Estimates, from a fitted model

Columns: ML-estimated atomic volume [Å³]; ML-estimated enthalpy of formation [eV per atom]; ML-estimated thermal conductivity κ [W/(m K)]; ML-estimated Debye temperature Θ_D [kelvin]
Ag₂SnTe₃ is 32.1, -0.15, 0.57, 144
Zr₂SiF₁₂ is 13.36, -3.78, 2.32, 379
Rb2ScAgF6 is 16.99, -3.16, 1.14, 271
RbNa₃SiO₄ is 14.17, -2.40, 1.34, 409
CuLaO is 19.00, -1.92, 12.2, 269
CsNb₂AsSe₁₀ is 27.8, -0.63, 0.72, 163
KSr2Cu3O6 is 14.21, -1.72, 3.43, 382
K₃GaAg₆Sb₄ (space group P6₃/mmc) is 26.4, -0.26, 6.1, 168
EuCo₂Ga₂.₉₄O₀.₀₆ (space group Cmcm) is 16.71, -0.46, 4.06, 299
Hf₂TiPd₄Sn₃.₆Si₀.₄ is 18.81, -0.70, 2.81, 261
Li₅SiO₄ is 9.36, -2.56, 5.5, 744
La₂CN₂O₂ is 15.92, -2.33, 4.31, 289
InH10N2F5O is 8.59, -1.30, 1.36, 342
Zr₃Sb is 22.4, -0.63, 7.3, 213
Er₀.₉Ce₀.₁ is 30.9, -0.07, 7.9, 172
Cs₃BiBr₆ is 42.3, -1.55, 0.291, 109
La₆Mg₂₃Mn is 26.3, -0.13, 3.55, 276
Y₂.₅₅Bi₀.₄₅Al₅O₁₂ (space group Ia-3d) is 10.96, -3.49, 6.8, 666
KMo₂AgO₇ is 15.42, -1.83, 1.29, 238
SrCoSiH₂O₅ is 10.84, -2.26, 2.21, 464
SmRh₅ is 16.84, -0.26, 25.4, 331
Mn2Ce3Ge7 (space group Cmmm) is 19.85, -0.62, 2.12, 264
Zr0.95Si0.05 is 22.7, -0.19, 11.8, 278
KBa4TmSi3 is 35.0, -0.46, 0.74, 181